amorphous B39Mo37Te14Hf10 oxide | ML-r²SCAN with HSE06's shift (remark: a learned potential made the glass; this method failed a lab check) | predicted Tauc optical gap: 4.03 eV
BiInO₃/AgTa₀.₂₅Sb₀.₇₅O₃ heterojunction, (001) orientation, at the in-plane lattice constant of SrTiO₃ | an ML model of a dielectric-dependent hybrid + spin-orbit coupling (remark: this method failed a lab check) | CBO (AgTa₀.₂₅Sb₀.₇₅O₃ − BiInO₃): -1.70 eV